Surrogate-model predictions

Calculations on P21212 Pd7Se4(100) on I4/mcm CoSn2(101) with estimated r²SCAN+rVV10 yield a work of interfacial separation of 2.07 J/m².

With estimated r²SCAN+rVV10, we obtain for Pm-3n Mo3Ga(110) on a Cmcm LaRh(010) substrate a work of interfacial separation of 2.87 J/m².

Calculations on I-42d CuGaS2(101) on R-3m Ba3As2O8(01-12) with estimated r²SCAN+rVV10 yield a work of interfacial separation of 0.82 J/m².

Calculations on Fd-3m ZrMo2(110) on a P63/mmc Mo2GaC(10-10) substrate with estimated r²SCAN+rVV10 yield a work of interfacial separation of 4.07 J/m².

With estimated r²SCAN+rVV10, we obtain for Im-3m Fe(100) on Cmcm CaAg(111) a work of interfacial separation of 2.12 J/m².

Calculations on the interface between Al(001) and YVO4(110) (zircon structure) with estimated r²SCAN+rVV10 (remark: this method failed a lab check: a work of adhesion's change between two substrates) yield a work of separation (WoS) of 0.91 J/m².

With estimated r²SCAN+rVV10, we obtain for Fm-3m Au(110) on a Fm-3m Cu(100) substrate a work of interfacial separation of 2.81 J/m².

With estimated r²SCAN+rVV10, we obtain for P42/mnm Ti2N(110) on Pm-3m LaCd(110) a work of interfacial separation of 2.15 J/m².

Calculations on Fm-3m Al(110) on a Cmcm Ta3N5(001) substrate with estimated r²SCAN+rVV10 (remark: this method failed a lab check: work of separation) yield a work of interfacial separation of 1.8 J/m².

With estimated r²SCAN+rVV10, we obtain for Cmcm LaRh(010) on an I4/mcm Ta2B(001) substrate a work of interfacial separation of 3.07 J/m².

Calculations on P63/mcm Zr5Si3(10-10) on a Pnma PrScO3(001) substrate with estimated r²SCAN+rVV10 (remark: this method failed a lab check: work of separation) yield a work of interfacial separation of 2.44 J/m².

With estimated r²SCAN+rVV10, we obtain for Fm-3m ScSb(100) on an I-42d AgGaSe2(110) substrate (remark: this method failed a lab check: work of separation) a work of interfacial separation of 0.76 J/m².

With estimated r²SCAN+rVV10, we obtain for the interface between Ca(001) and N-terminated TaN(0001) (tungsten carbide structure) (remark: this method has passed no lab check, and failed one on pairs that react) a work of separation (WoS) of 4.12 J/m².

With estimated r²SCAN+rVV10, we obtain for Pm-3m HoTl(110) on an I-42m V3S(100) substrate a work of interfacial separation of 2.76 J/m².

Calculations on Pbam Ru5Si3(010) on a P63/mmc Ti2AlC(0001) substrate with estimated r²SCAN+rVV10 yield a work of interfacial separation of 5.07 J/m².

Calculations on P3221 SiO2(10-10) on I4/mmm Ba2PbO4(110) with estimated r²SCAN+rVV10 yield a work of interfacial separation of 3.2 J/m².

Calculations on Pm-3m YbIn(111) on a Pnma GdAlO3(110) substrate with estimated r²SCAN+rVV10 (remark: this method failed a lab check: work of separation) yield a work of interfacial separation of 1.32 J/m².

With estimated r²SCAN+rVV10, we obtain for I-4 Zr3Te(100) on Pnma Ir3Si4(100) a work of interfacial separation of 3.39 J/m².

With estimated r²SCAN+rVV10, we obtain for P6/mmm NbAu2(10-10) on a R-3m Y2C(10-14) substrate a work of interfacial separation of 3 J/m².

Calculations on P63/mmc Cd(0001) on R-3c Al2O3(0001) with estimated r²SCAN+rVV10 (remark: this method failed a lab check: work of separation) yield a work of interfacial separation of 0.76 J/m².

Calculations on Pnma PdSi(111) on a Pm-3m MgPd(110) substrate with estimated r²SCAN+rVV10 yield a work of interfacial separation of 2.6 J/m².

Calculations on Fm-3m YN(100) on a R-3m KErTe2(10-11) substrate with estimated r²SCAN+rVV10 yield a work of interfacial separation of 0.36 J/m².

With estimated r²SCAN+rVV10, we obtain for the interface between RuAl(110) and CaCO3(10−14) (calcite structure) (remark: this method failed a lab check: a work of adhesion's change between two substrates) a work of separation (WoS) of 0.7 J/m².

With estimated r²SCAN+rVV10, we obtain for Pm-3m YZn(100) on a P42/mnm MoO2(001) substrate a work of interfacial separation of 3.91 J/m².